Calculated results with some random noise added

MoS2 (P63/mmc), Ga migration by the interstitial mechanism, bulk 2H, charge +1 by approximate HSE06 (remark: r2SCAN's barrier changed by -0.12 eV from the smaller supercell to the larger, so it may not be converged in the cell's size) => migration barrier (within the (0 0 1) plane) 1.32 eV
Y2O3, interstitial La, q = +3, bixbyite by approximate r2SCAN => migration barrier (in all three dimensions) 1.84 eV
La2O3 (P-3m1), migration of interstitial Sn, hexagonal, charge 0 by approximate r2SCAN => migration barrier (within the (0 0 1) plane) 0.61 eV
In2O3, +3 state of Co interstitial, bixbyite by approximate HSE06 (remark: At the highest saddle the closed shell isn't the lowest electronic state; If the spin changes on the way, to 2 unpaired electrons, the barrier in r2SCAN in the smaller cell could be as low as 1.27 eV; If the spin changes on the way, to 4 unpaired electrons, the barrier in r2SCAN could be as low as 1.04 eV; If the spin changes on the way, to 4 unpaired electrons, the barrier in HSE06 could be as low as 0.83 eV) => migration barrier (in all three dimensions) 1.56 eV
rutile SnO2, Cr on interstitial sites, q = +3, unpaired electrons: 3 by approximate r2SCAN (remark: By the program's test, r2SCAN's top is a crossing of two electronic states, and not a smooth saddle) => migration enthalpy (along [0 0 1]) 1.2 eV
Al2O3 (C2/m), manganese migration by the interstitial mechanism, θ-phase, charge +2, unpaired electrons: 5 by approximate r2SCAN => migration enthalpy (along [0 1 0]) 0.58 eV
YF3, mobile interstitial Zn in the +2 charge state, orthorhombic by approximate r2SCAN => activation energy for migration (along [0 1 0]) 1.02 eV
BN (F-43m), migration of interstitial Ru, zinc-blende, charge +1, unpaired electrons: 1 by approximate r2SCAN => kinetic barrier to long-range diffusion (in all three dimensions) 2.18 eV
Pt (Fm-3m), C in interstitial configuration, fcc by approximate r2SCAN => energy barrier for diffusion (excluding formation) (in all three dimensions) 1.29 eV
AlAs (F-43m), Ni(i) in charge state 0, zinc-blende by approximate HSE06 => kinetic barrier to long-range diffusion (in all three dimensions) 0.63 eV
Y3Al5O12, interstitial Be atom [+2], garnet by approximate r2SCAN => migration barrier (in all three dimensions) 1.13 eV
Ga2O3, -2 state of Si_Ga with a neighbouring V_Ga, β-phase by approximate r2SCAN (remark: r2SCAN's barrier changed by +0.40 eV from the smaller supercell to the larger, so it may not be converged in the cell's size) => migration barrier (within the (1 0 0) plane) 2.88 eV
Si, Ga substituting Si and migrating via a Si vacancy carrying total charge 0, diamond-cubic, unpaired electrons: 1 by approximate HSE06 => hopping barrier for long-range diffusion (in all three dimensions) 1.01 eV
4H-SiC, O interstitial in charge state 0 by approximate r2SCAN => migration barrier (within the (0 0 1) plane) 2.67 eV
zinc-blende BAs, vacancy-assisted Fe on B sites (with V_B) in charge state -3, unpaired electrons: 1 by approximate HSE06 (remark: If the spin changes on the way, to 3 unpaired electrons, the barrier in r2SCAN could be as low as 2.51 eV; In HSE06 the form with 3 unpaired electrons is 0.38 eV lower, and its own barrier is 2.86 eV; In r2SCAN, in the smaller cell, this record's own spin lies at only 2.30 eV at the highest saddle of the path with 3 unpaired electrons) => migration barrier (in all three dimensions) 2.67 eV
InP (F-43m), Zr_In with a neighbouring V_In with charge -2, zinc-blende by approximate r2SCAN => energy barrier for diffusion (excluding formation) (in all three dimensions) 1.61 eV
zinc-blende ZnSe, -1 state of P in interstitial configuration by approximate r2SCAN => migration barrier (in all three dimensions) 0.87 eV
NiSi2 (Fm-3m), Pd_Ni + V_Ni complex, fluorite-type by approximate r2SCAN (remark: In r2SCAN the search met a form with two or more host atoms on other elements' sites, 2.0 eV under the path's top) => rate-limiting migration barrier (in all three dimensions) 3.5 eV
monoclinic HfO2, Fe_i [+3], unpaired electrons: 3 by approximate HSE06 (remark: If the spin changes on the way, to 5 unpaired electrons, the barrier in r2SCAN could be as low as 3.09 eV; If the spin changes on the way, to 5 unpaired electrons, the barrier in HSE06 could be as low as 2.86 eV) => rate-limiting migration barrier (in all three dimensions) 3.54 eV
WSe2, As in interstitial configuration in the 0 charge state, bulk 2H, unpaired electrons: 1 by approximate r2SCAN => long-range migration barrier (within the (0 0 1) plane) 1.37 eV
ZrO2, -5 state of the Ga_Zr-V_Zr pair, monoclinic by approximate r2SCAN (remark: The guest and the vacancy have formal charges of one sign, so they may repel, and be kept together only by the definition) => migration barrier (along [0 1 0]) 2.85 eV
rhombohedral YOF, Ca atom at an interstitial site, q = +2 by approximate r2SCAN (remark: In r2SCAN the search met a form with two or more host atoms on other elements' sites, 2.2 eV under the path's top) => hopping barrier for long-range diffusion (in all three dimensions) 3.54 eV
Ni, Nb substituting Ni and migrating via a Ni vacancy, fcc by approximate r2SCAN => migration barrier (in all three dimensions) 1.35 eV